crystal  space group  system  method  remark  result
intermetallic Ca2Sn3  #127  -  ML-PBEsol  -  phonon-limited resistivity at 300 K 42.1 μΩ cm
amorphous Sn0.73Zn0.15Ga0.12O1.79  -  -  ML-r²SCAN+rVV10  a learned potential made the glass  density 6.37 g/cm³
chromium(110) on top of fluorite-type ceria(111)  -  -  ML-r²SCAN+rVV10 with HSE06 band edges  -  electron barrier 0.61 eV
intermetallic Hf5CuAu2  #123  -  ML-r2SCAN  -  estimated band gap 0.00 eV
Ti4IrZr  P4/mmm  -  ML-r2SCAN  -  shear modulus 60 GPa
Ni3GeS4  #5  -  ML-HSE06  -  estimated band gap 0.92 eV
gadolinium silver sulfide (GdAgS2)  #166  -  ML-r²SCAN and r²SCAN+rVV10  -  electronic permittivity 6.18
FrAl4  I4/mmm  -  ML-r²SCAN+rVV10  -  bulk modulus 39.4 GPa
Mn4Pb4FeAl3V4O24  #215  -  ML-HSE06  -  estimated band gap 2.53 eV
InNbF5  Imma  -  ML-r²SCAN+rVV10  -  energy of formation -2.90 eV/atom
AcPd2Ge2  I4/mmm  (105) surface  ML-r2SCAN  -  surface energy 1.06 J/m2
scandium trialuminide (111) on top of rutile-type magnesium fluoride (100)  -  -  ML-r²SCAN+rVV10 with HSE06 band edges  -  electron barrier 2.34 eV
Ba3ZnRu2O9  P63/mmc  -  ML-HSE06  -  estimated band gap 2.71 eV
Al0.75Ga0.25As0.3125P0.5625Sb0.125/silicon heterostructure, (001) orientation, at the in-plane lattice constant of Si0.75Ge0.25  -  -  ML-HSE06 with spin–orbit coupling  this method failed a lab check  electron barrier from the first layer into the second -0.31 eV
intermetallic Mg2BeAlCd  #166  -  ML-r²SCAN+rVV10  -  estimated band gap 0.00 eV
Sc16Sb4Pt15Au3  #64  -  ML-r2SCAN  -  plasma frequency 2.42 eV
rhodium diarsenide (RhAs2)  #14  O_As center  ML-r²SCAN with HSE06 band edges  further charges may be stable  transition level above valence band (0/-1) 0.35 eV
amorphous As96Sc4 oxide  -  -  an ML model of a learned potential  -  density 3.52 g/cm³
antimony(01-12)/antimony telluride monolayer  -  -  ML-r²SCAN+rVV10 with HSE06 band edges  this method failed a lab check  electron barrier -0.15 eV
In0.25Al0.6875Ga0.0625N/In0.25Ga0.75N on ZnO(0001)  -  -  ML-HSE06 with spin–orbit coupling  this method failed a lab check  hole barrier from the first layer into the second -0.43 eV
amorphous Mo24Si76 (2.268 g/cc)  -  -  ML-r2SCAN  a learned potential made the glass  static dielectric constant 18.6
hafnium monosilicide contact on zinc oxide (0001)  -  -  ML-r²SCAN with HSE06 band edges  this method failed a lab check  electron barrier -0.86 eV
hafnium zirconium oxide (HfZr3O)  #221  -  ML-r2SCAN  -  bulk modulus 139 GPa
NbAl3V2O12  I41/a  -  ML-r²SCAN+rVV10  -  estimated band gap 2.35 eV
amorphous Hf0.69Y0.23Si0.08O1.885  -  -  ML-r²SCAN+rVV10  a learned potential made the glass  density 8.01 g/cm³
RbSmS2(0001)/rhombohedral barium titanate (11-20) heterointerface  -  -  ML-r²SCAN+rVV10 with HSE06 band edges  4f levels left out  valence offset (film less substrate) 3.15 eV
intermetallic CaSc3Zn4  #123  -  ML-r2SCAN  -  plasma frequency 4.08 eV
thallic chloride (TlCl3)  #12  300 K  ML-r²SCAN+rVV10  -  isotopically pure lattice thermal conductivity 0.97 W/(m K)
amorphous In0.79Sn0.14Zn0.07O1.535  -  -  ML-r2SCAN  a learned potential made the glass  static dielectric constant 15.9
aluminum(110) grown on tantalum monoboride (010), coincidence cell 3  -  -  ML-r²SCAN+rVV10  this method failed a lab check  work of separation 4.40 J/m²
Cs2LiLa2AgBr10  #15  -  ML-r²SCAN+rVV10  -  mean electron mass 13.5 m_e
strontium thorium sulfide (Sr2ThS4)  #55  -  ML-r²SCAN+rVV10  -  shear modulus 27.7 GPa